Calculated results with some random noise added

approximate HSE06 run on monoclinic ZrO2, one Mg atom in place of a host Zr atom and Al at a site normally held by Zr on neighbouring sites (remark: the host may rearrange around Al_Zr–Mg_Zr(0); the host may rearrange around Al_Zr–Mg_Zr(-1)) finished: transition level above valence band (0/-1) = 0.95 eV
approximate HSE06 run on Si-I, interstitial N atom immediately neighbouring the C_Si substitutional defect finished: transition level above valence band (0/-1) = 1.29 eV
approximate HSE06 run on HfO2 (Pca21), C substituting for O paired with substitutional Y on the Hf sublattice finished: transition level above valence band (+1/0) = 3.1 eV
approximate HSE06 run on cassiterite (SnO2), complex of the Ta-on-Sn substitution and N at a site normally held by O at nearest-neighbour separation (remark: N_O–Ta_Sn(+6) may not be converged; the host may rearrange around N_O–Ta_Sn(+6)) finished: location of ε(+6/+1) above the valence band edge = 0.68 eV